Surrogate-model predictions

According to ML-estimated r2SCAN+rVV10, cubic Co2MnGa(110) deposited on tetragonal SrNb4O6(001) has an ideal work of separation (W_sep) of 1.78 J/m².
At the ML-estimated r2SCAN+rVV10 level, P4/nmm LaOBr(001) on F-43m CuI(100) shows an ideal work of separation (W_sep) of 0.29 J/m².
At the ML-estimated r2SCAN+rVV10 level, hexagonal Nb2GaC(0001) deposited on hexagonal VB2(10-11) shows an ideal work of separation (W_sep) of 5.01 J/m².
At the ML-estimated r2SCAN+rVV10 level, I4/mmm TiGa3(101) on Cmc21 Zn2PN3(100) (remark: this method failed a lab check: work of separation) shows an ideal work of separation (W_sep) of 1.69 J/m².
According to ML-estimated r2SCAN+rVV10, bcc Li(111) deposited on face-centered cubic Ag(100) has an ideal work of separation (W_sep) of 1.86 J/m².
At the ML-estimated r2SCAN+rVV10 level, tetragonal PdHg(110) deposited on rock-salt InTe(111) shows an ideal work of separation (W_sep) of 1.47 J/m².
At the ML-estimated r2SCAN+rVV10 level, cubic LaZn(110) deposited on orthorhombic TiSi(001) shows an ideal work of separation (W_sep) of 2.33 J/m².
At the ML-estimated r2SCAN+rVV10 level, cubic Nb3Ge(100) deposited on orthorhombic Ru2Si(010) shows an ideal work of separation (W_sep) of 4.22 J/m².
According to ML-estimated r2SCAN+rVV10, CaCu5-type YCo5(11-21) deposited on trigonal MgI2(0001) (remark: this method failed a lab check: work of separation) has an ideal work of separation (W_sep) of 0.49 J/m².
According to ML-estimated r2SCAN+rVV10, P4/nmm AgLaOS(001) on I-42d CuPN2(101) has an ideal work of separation (W_sep) of 2.08 J/m².
According to ML-estimated r2SCAN+rVV10, cubic V3Si(100) deposited on L21 Co2FeAl(111) has an ideal work of separation (W_sep) of 4.96 J/m².
According to ML-estimated r2SCAN+rVV10, tetragonal NbAs(101) deposited on orthorhombic Ru2Si(001) has an ideal work of separation (W_sep) of 3.77 J/m².
According to ML-estimated r2SCAN+rVV10, AlB2-type YbSi2(11-20) deposited on B20 PdGa(100) has an ideal work of separation (W_sep) of 1.89 J/m².
At the ML-estimated r2SCAN+rVV10 level, Pnma LaRhO3(001) on F-43m BP(110) shows an ideal work of separation (W_sep) of 3.1 J/m².
According to ML-estimated r2SCAN+rVV10, Pm-3m ZrRh3(100) on I-4 ZnGa2Se4(100) (remark: this method failed a lab check: work of separation) has an ideal work of separation (W_sep) of 2.39 J/m².
According to ML-estimated r2SCAN+rVV10, tetragonal MnIr(101) deposited on hexagonal La10Si8O3(10-10) has an ideal work of separation (W_sep) of 2.78 J/m².
According to ML-estimated r2SCAN+rVV10, kagome CoSn(0001) deposited on fcc Pb(111) has an ideal work of separation (W_sep) of 2.05 J/m².
At the ML-estimated r2SCAN+rVV10 level, cubic Ge(110) deposited on cubic Rb2SnCl6(110) shows an ideal work of separation (W_sep) of 0.71 J/m².
According to ML-estimated r2SCAN+rVV10, P-4m2 CdZnTe2(100) [zincblende (110)] on F-43m CuI(100) has an ideal work of separation (W_sep) of 0.31 J/m².
At the ML-estimated r2SCAN+rVV10 level, bcc V(100) deposited on hexagonal LaCu2(0001) shows an ideal work of separation (W_sep) of 3.69 J/m².
According to ML-estimated r2SCAN+rVV10, Pm-3m ScAl3(100) on I4/mcm W2B(211) has an ideal work of separation (W_sep) of 4.08 J/m².
According to ML-estimated r2SCAN+rVV10, hexagonal TaS2(0001) deposited on orthorhombic W2C(010) has an ideal work of separation (W_sep) of 2.3 J/m².
At the ML-estimated r2SCAN+rVV10 level, monoclinic MoO2(10-1) deposited on rutile CoF2(101) (remark: this method failed a lab check: work of separation) shows an ideal work of separation (W_sep) of 2.27 J/m².
According to ML-estimated r2SCAN+rVV10, hexagonal Mg(0001) deposited on cubic Nb3Sn(110) has an ideal work of separation (W_sep) of 2.52 J/m².